Estimates for ideal, clean interfaces

According to estimated r2SCAN+rVV10, Y(0001) on LaScO3(100) (orthorhombic perovskite structure) (remark: this method failed a lab check: a work of adhesion's change between two substrates) has an interfacial work of separation of 1.98 J m⁻².
At the estimated r2SCAN+rVV10 level, MAX-phase Ti$_2$GaN(0001) on bcc Nb(111) shows an interfacial work of separation of 4.01 J m⁻².
At the estimated r2SCAN+rVV10 level, TiN(001)/Li$_3$PO$_4$(010) (remark: this method failed a lab check: a work of adhesion's change between two substrates) shows an interfacial work of separation of 0.69 J m⁻².
At the estimated r2SCAN+rVV10 level, Pd(111) on B-ended NbB2(0001) (aluminium diboride structure) (remark: this method has passed no lab check, and failed one on pairs that react) shows an interfacial work of separation of 4.22 J m⁻².
According to estimated r2SCAN+rVV10, orthorhombic PtO$_2$(010) on trigonal CaMg$_2$As$_2$(0001) has an interfacial work of separation of 1.76 J m⁻².
According to estimated r2SCAN+rVV10, orthorhombic Co$_2$Si(100) on β-ZrMo$_2$O$_8$(20$\bar{1}$) (remark: this method failed a lab check: work of separation) has an interfacial work of separation of 1.87 J m⁻².
According to estimated r2SCAN+rVV10, Pm-3m YMg(100) on Pm-3m MgAg(110) has an interfacial work of separation of 1.93 J m⁻².
According to estimated r2SCAN+rVV10, Re(0001)/TiO2-terminated SrTiO$_3$(001) (remark: this method failed a lab check: a work of adhesion's change between two substrates) has an interfacial work of separation of 1.74 J m⁻².